Estimates for ideal, clean interfaces

## film of thulium(10-10) on hafnium triselenide (001)
ML-predicted r2SCAN+rVV10 results
remark: this method failed a lab check: work of separation
work of separation per unit area: 2.84 J/m2